1. Ca1 Te4 Y2 (100) [#122]: an ML model of the study of adsorption in HSE06+D4 (starting from r2SCAN+rVV10's structures) adsorption energy of CO by HSE06+D4 -0.71 eV
2. Ru1 Sn1 U1 [#189]: ML-r2SCAN shear modulus 48.2 GPa
3. CaAlSiN3 [P63/mcm]: ML-r2SCAN mean lattice thermal conductivity with one isotope of each element at 300 K by the Boltzmann equation in r2SCAN 28.7 W/(m K)
4. Cs2 Ge2 O7 Pb2 [#147]: ML-r2SCAN mean electron mass 0.65 m_e